Machine-learning estimates, not calculations

| Compound | Symmetry | Case | Method | Migration barrier [eV] |
|---|---|---|---|---|
| zincblende BAs | - | Cu_{i} diffusion, neutral | ML-estimated r2SCAN | 1.07 |
| β-Ga2O3 | - | He_{i} diffusion, +2 charge state | estimated r2SCAN | 0.77 |
| ordered crystalline InGaZnO4 | - | Co_{i} diffusion, neutral | ML-estimated r2SCAN | 0.44 |
| zincblende AlAs | - | Si_{i} diffusion, +2 charge state | ML-estimated r2SCAN | 1.07 |
| rhombohedral YOF | - | diffusion of the Zr_{Y}-V_{Y} complex, -2 charge state | estimated r2SCAN | 3.3 |
| garnet Y3Al5O12 | - | Ge_{i} diffusion, +4 charge state | ML-HSE06 | 1.5 |
| HfO2 | P21/c | Ti migration by the interstitial mechanism, monoclinic, charge +1 | ML-estimated r2SCAN | 2.83 |
| orthorhombic YF3 | - | La_{i} diffusion, +3 charge state | ML-predicted r2SCAN | 1.96 |
| bixbyite In2O3 | - | C_{i} diffusion, -2 charge state | ML-estimated r2SCAN | 1.97 |
| GaP | F-43m | S migration by the interstitial mechanism, zinc-blende, charge +2 | ML-estimated HSE06 | 1.51 |
| NiSi2 | Fm-3m | Mg migration by the vacancy mechanism, fluorite-type, on Si's site, paired with a vacancy of Si | estimated r2SCAN | 1.95 |
| WC-type TaN | - | diffusion of the Be_{Ta}-V_{Ta} complex | estimated r2SCAN | 3.05 |
| C | Fd-3m | Pd migration by the interstitial mechanism, diamond-cubic, charge +1 | ML-predicted r2SCAN | 2.15 |
| rhombohedral LaAlO3 | - | Pd_{i} diffusion, +2 charge state | surrogate r2SCAN | 2.24 |
| wurtzite BeO | - | C_{i} diffusion, neutral | ML-predicted r2SCAN | 1.77 |
| fcc Rh | - | F_{i} diffusion | estimated r2SCAN | 0.73 |
| zincblende ZnSe | - | C_{i} diffusion, -2 charge state | surrogate r2SCAN | 1.12 |
| Al2O3 | C2/m | C migration by the vacancy mechanism, θ-phase, on O's site, paired with a vacancy of O, charge +2 | ML-estimated r2SCAN | 2.74 |
| zincblende ZnS | - | Mo_{i} diffusion, +3 charge state | surrogate r2SCAN | 1.36 |
| zincblende ZnTe | - | diffusion of the Zr_{Zn}-V_{Zn} complex, neutral | ML-predicted r2SCAN | 1.39 |
| wurtzite GaN | - | diffusion of the Ta_{Ga}-V_{Ga} complex, -4 charge state | estimated r2SCAN | 2.3 |
| hexagonal La2O3 | - | Lu_{i} diffusion, +1 charge state | ML-HSE06 | 1.06 |
| zincblende GaAs | - | F_{i} diffusion, +1 charge state | ML-predicted HSE06 | 1.71 |
| tetragonal SnO | - | Pd_{i} diffusion, neutral | ML-estimated r2SCAN | 0.7 |
| wurtzite ZnO | - | Pt_{i} diffusion, +2 charge state | ML-estimated r2SCAN | 1.35 |
| InGaAs2 | P-4m2 | Ti migration by the interstitial mechanism, ordered zinc-blende, charge 0 | ML-HSE06 | 1 |
| orthorhombic Si2N2O | - | As_{i} diffusion, +3 charge state | surrogate r2SCAN | 1.02 |
| TiO2 | P42/mnm | Se migration by the vacancy mechanism, rutile, on O's site, paired with a vacancy of O, charge +2 | ML-predicted r2SCAN | 1.92 |
| zincblende GaSb | - | diffusion of the Hf_{Ga}-V_{Ga} complex, -4 charge state | estimated r2SCAN | 2.08 |
| tetragonal SrTiO3 | - | Cd_{i} diffusion, +3 charge state | ML-r2SCAN | 1.66 |
| bixbyite Sc2O3 | - | diffusion of the W_{Sc}-V_{Sc} complex, neutral | ML-predicted HSE06 | 3.42 |
| SnO2 | P42/mnm | Y migration by the vacancy mechanism, rutile, on Sn's site, paired with a vacancy of Sn, charge -5 | ML-predicted r2SCAN | 2.61 |